Estimates, from a fitted model

# ML-estimated Debye temperature [kelvin]
ZrAu, 267
Ho7Ni6Ge23, 311
TlHgI3, 92.1
Fe<sub>4</sub>F<sub>3</sub> (iron fluoride), 347
SrCu<sub>2</sub>As<sub>1.48</sub>Sb<sub>0.52</sub>, 234
intermetallic HfRhPb, 211
Al1.01Co0.495Ni0.4752Pt0.0198, 521
CeNiBi<sub>0.9</sub>As<sub>0.1</sub> (cerium nickel bismuth arsenide), 228
Mo3As7 (space group Im-3m), 398
intermetallic MnTa, 392
YGaRu, 282
intermetallic InNi<sub>3</sub>Co<sub>9</sub> (space group R32), 388
Ba<sub>2</sub>YWO<sub>6</sub> (barium yttrium tungsten oxide), 417
intermetallic LaRu<sub>3</sub> (space group R-3m), 203
KNiAs (potassium nickel arsenide), 218
In<sub>7</sub>P<sub>13</sub>Sr<sub>9</sub>TeZn, 272
Cu<sub>0.59</sub>In<sub>0.0287</sub>Ga<sub>0.5462</sub>Ge<sub>0.42</sub>S<sub>2</sub>, 321
Mn<sub>2</sub>Se<sub>2</sub>O<sub>9</sub>, 372
intermetallic Eu<sub>3</sub>Co, 134
BaCuGe, 213
Co<sub>2</sub>(FeSi)<sub>3</sub>, 562
intermetallic Gd<sub>5</sub>Sn<sub>3</sub>, 219
Pd<sub>0.6</sub>Mo<sub>0.4</sub>B<sub>2</sub> (palladium molybdenum boride) (space group P6/mmm), 592
Nb0.06Ce0.94, 138
LuS<sub>2</sub>Al<sub>20</sub>, 420
Ba<sub>3</sub>NiIrO<sub>6</sub> (barium nickel iridium oxide), 286
intermetallic Nb<sub>3</sub>Ag<sub>0.55</sub>Pt<sub>0.45</sub>, 305
Fe2Ag3B (space group P4332), 270
Dy<sub>0.1</sub>Ce<sub>2.9</sub>Pt<sub>23</sub>Si<sub>11</sub> (dysprosium cerium platinum silicide), 250
BiCoS (bismuth cobalt sulfide), 289
Ge<sub>0.9</sub>Si<sub>0.1</sub>O<sub>2</sub>, 415
intermetallic NaBi<sub>2</sub>, 123